crystal; symmetry; system; method; result
SnMgSi2O6; C2/c; temperature: 300; ML-r²SCAN; r2SCAN-BTE orientationally averaged lattice thermal conductivity at 300 K in the isotopically pure limit 3.22 W/(m K)
AlMg2Ge2B3P8; P-1; -; ML-r2SCAN+rVV10; r2SCAN-BTE orientationally averaged lattice thermal conductivity at 300 K in the isotopically pure limit 21.9 W/(m K)
Si2As2S6; P2_1/c; -; ML-r2SCAN+rVV10; r2SCAN-BTE orientationally averaged lattice thermal conductivity at 300 K in the isotopically pure limit 1.93 W/(m K)
Y2Mo3O12; Pba2; at 300 K; ML-r²SCAN; isotopically pure lattice thermal conductivity 1.03 W/(m K)
AlTeO4F; C2/c; at a temperature of 300 K; ML-r²SCAN; isotopically pure lattice thermal conductivity 10.7 W/(m K)
CdBe4Si5As6P4; I-42m; temperature: 300; ML-r²SCAN; r2SCAN-BTE orientationally averaged lattice thermal conductivity at 300 K in the isotopically pure limit 30.5 W/(m K)
Mo3Sc2Y2Li2O18; P4_2nm; at a temperature of 300 K; ML-r2SCAN+U; isotopically pure lattice thermal conductivity 1.61 W/(m K)
HgSn7Rb11F27; P31m; at a temperature of 300 K; ML-r²SCAN; isotopically pure lattice thermal conductivity 0.52 W/(m K)